{"compound": "bcc Li(110)/triclinic CaGe₂O₅(100) contact", "method": "ML-r2SCAN+rVV10 with HSE06 band edges", "remark": "this method failed a lab check", "n-type Schottky barrier height [eV]": 0.4}
{"compound": "I4/mmm HfH2(112) on I4/mmm SnF4(001)", "method": "ML-r2SCAN+rVV10 with HSE06 band edges", "remark": "this method failed a lab check", "n-type Schottky barrier height [eV]": 0.0}